{"formula": "Si(110) (Fd-3m) on a B(10-11) (R-3m) substrate", "xc": "ML-r2SCAN+rVV10 with HSE06 band edges", "valence offset (film less substrate) [eV]": -0.24}
{"formula": "P312 SrGeTeO6(0001) on P4/nmm LaOF(100)", "xc": "ML-r2SCAN+rVV10 with HSE06 band edges", "valence offset (film less substrate) [eV]": -1.14}
{"formula": "R3m MoS2(0001) on Fd-3m Si(100), fit 4", "xc": "ML-r2SCAN+rVV10 with HSE06 band edges", "valence offset (film less substrate) [eV]": -0.11}
{"formula": "CuScO2(11-20) (P6_3/mmc) on a Ta3N5(023) (Cmcm) substrate", "xc": "ML-r2SCAN+rVV10 with HSE06 band edges", "valence offset (film less substrate) [eV]": 0.08}
{"formula": "Pbcn Rh2O3(100) on R-3 BaSnF6(10-10)", "xc": "ML-r2SCAN+rVV10 with HSE06 band edges", "valence offset (film less substrate) [eV]": 5.04}
{"formula": "Fm-3m CaO(100) on P63mc ZnO(11-20)", "xc": "ML-r2SCAN+rVV10 with HSE06 band edges", "valence offset (film less substrate) [eV]": 0.03}
{"formula": "InGaSb2(100) (P-4m2) [zincblende (110)] on a SiC(100) (F-43m) substrate", "xc": "ML-r2SCAN+rVV10 with HSE06 band edges", "valence offset (film less substrate) [eV]": 1.64}
{"formula": "In4Se3(010) (Pnnm) on a Ba2NF(10-14) (R-3m) substrate", "xc": "ML-r2SCAN+rVV10 with HSE06 band edges", "valence offset (film less substrate) [eV]": 0.14}
{"formula": "HfPdSn(110) (F-43m) on a GaAs(110) (F-43m) substrate", "xc": "ML-r2SCAN+rVV10 with HSE06 band edges", "valence offset (film less substrate) [eV]": 0.42}
{"formula": "CaTe(100) (Fm-3m) on a Zn2V2O7(110) (C2/m) substrate", "xc": "ML-r2SCAN+rVV10 with HSE06 band edges", "valence offset (film less substrate) [eV]": 3.13}
{"formula": "P63/mmc BN(0001) on C2/m Al2O3(100)", "xc": "ML-r2SCAN+rVV10 with HSE06 band edges", "valence offset (film less substrate) [eV]": 1.21}
{"formula": "MgCl2(0001) (P-3m1) on a TaON(100) (P2_1/c) substrate", "xc": "ML-r2SCAN+rVV10 with HSE06 band edges", "valence offset (film less substrate) [eV]": -1.29}